Within ML-r²SCAN+rVV10, ordered Mg0.5Zn0.5Sb (P2_12_12_1) is found to have a predicted band gap of 0.6 eV.
a-Si21.2Mg9.5Hf5.8O63.5 was studied in ML-hybrid DFT (HSE06) (remark: a learned potential made the glass), where its predicted gap with tail states equals 5.6 eV.